Surrogate-model predictions

With estimated r²SCAN+rVV10, we obtain for a Ti5Se4 (110)/Ta2AlC (0001) stack a work of separation of 2.43 J/m².
Calculations on P4132 Nb3Al2C(100) on P-421m AgYTe2(100) with estimated r²SCAN+rVV10 (remark: this method failed a lab check: work of separation) yield a work of separation of 1.76 J/m².
Calculations on CoAl (110) on a Sr-ended SrVO3 (001) substrate with estimated r²SCAN+rVV10 (remark: this method has passed no lab check, and failed one on pairs that react) yield a work of separation of 1.09 J/m².
Calculations on P6/mmm YCu5(11-21) on P63/mmc MnTe(10-12) with estimated r²SCAN+rVV10 (remark: this method failed a lab check: work of separation) yield a work of separation of 1.67 J/m².
With estimated r²SCAN+rVV10, we obtain for a LaCu2 (10-11)/TaB (001) stack a work of separation of 3.09 J/m².
Calculations on a PaIr3 (110)/Cu (110) stack with estimated r²SCAN+rVV10 yield a work of separation of 3.82 J/m².
Calculations on a Mg3NF3 (100)/LuNiSb (110) stack with estimated r²SCAN+rVV10 yield a work of separation of 0.86 J/m².
With estimated r²SCAN+rVV10, we obtain for a PbSb2O6 (11-20)/SiC (111)A (F-43m) stack a work of separation of 3.87 J/m².
With estimated r²SCAN+rVV10, we obtain for Cmmm CdUO4(010) on P-3m1 CaMg2N2(10-11) a work of separation of 1.05 J/m².
With estimated r²SCAN+rVV10, we obtain for Sc(0001) on YVO4(100) (zircon structure) (remark: this method failed a lab check: a work of adhesion's change between two substrates) a work of separation of 2.99 J/m².
With estimated r²SCAN+rVV10, we obtain for Im-3m Mo(110) on P63/m Nb3S4(10-10) a work of separation of 2.3 J/m².
Calculations on a LiOH (001)/MgCN2 (01-12) stack with estimated r²SCAN+rVV10 yield a work of separation of 0.34 J/m².
Calculations on a LiTl (110)/MgMoN2 (10-10) stack with estimated r²SCAN+rVV10 (remark: this method failed a lab check: work of separation) yield a work of separation of 1.36 J/m².
Calculations on a TiIr3 (100)/Ni3S2 (01-12) stack with estimated r²SCAN+rVV10 yield a work of separation of 3.83 J/m².
With estimated r²SCAN+rVV10, we obtain for a Pd2B (101)/K2Se (110) stack (remark: this method failed a lab check: work of separation) a work of separation of 0.94 J/m².
With estimated r²SCAN+rVV10, we obtain for Ce (001) on an O-ended PtCoO2 (0001) substrate (remark: this method has passed no lab check, and failed one on pairs that react) a work of separation of 5.24 J/m².
Calculations on a Cu3TaSe4 (110)/InGaSb2 (100) [zincblende (110)] stack with estimated r²SCAN+rVV10 yield a work of separation of 0.6 J/m².
Calculations on Pm-3m TaIr3(111) on F-43m InSb(111)A with estimated r²SCAN+rVV10 (remark: this method failed a lab check: work of separation) yield a work of separation of 2.5 J/m².
Calculations on I4/mcm Mo5Ge3(110) on R-3m NaHF2(01-12) with estimated r²SCAN+rVV10 (remark: this method failed a lab check: work of separation) yield a work of separation of 0.95 J/m².
With estimated r²SCAN+rVV10, we obtain for a MgTe (11-20)/rhombohedral LaAlO3 (01-12) stack a work of separation of 1.55 J/m².
Calculations on a Cu (111)/V2GaC (0001) stack with estimated r²SCAN+rVV10 yield a work of separation of 4.31 J/m².
With estimated r²SCAN+rVV10, we obtain for Ir (111) on a MgF2 (100) substrate (remark: this method failed a lab check: a work of adhesion's change between two substrates) a work of separation of 0.44 J/m².
Calculations on an YbIn (110)/LuS (100) stack with estimated r²SCAN+rVV10 yield a work of separation of 1.32 J/m².
With estimated r²SCAN+rVV10, we obtain for a rhombohedral LaAlO3 (01-12)/CuCl (100) stack a work of separation of 1.54 J/m².
With estimated r²SCAN+rVV10, we obtain for a NiB (110)/Ta2AlC (0001) stack a work of separation of 5.12 J/m².
With estimated r²SCAN+rVV10, we obtain for a Rb2PbCl6 (100)/AgTcO4 (001) stack a work of separation of 0.24 J/m².
With estimated r²SCAN+rVV10, we obtain for a NiAl (110)/Y2BiO2 (001) stack a work of separation of 2.67 J/m².
Calculations on Pnma SrZrO3(001) on Pnma YScO3(001) with estimated r²SCAN+rVV10 yield a work of separation of 3.34 J/m².
With estimated r²SCAN+rVV10, we obtain for a WP2 (021)/HfH2 (112) stack a work of separation of 2.75 J/m².
With estimated r²SCAN+rVV10, we obtain for P63/mmc Hf2S(0001) on Pnnm CaBr2(100) (remark: this method failed a lab check: work of separation) a work of separation of 0.97 J/m².
Calculations on Sr (111) on a Ta2C (0001) substrate with estimated r²SCAN+rVV10 (remark: this method has passed no lab check, and failed one on pairs that react) yield a work of separation of 2.04 J/m².
Calculations on a LiPd (10-10)/Al (110) stack with estimated r²SCAN+rVV10 yield a work of separation of 4.07 J/m².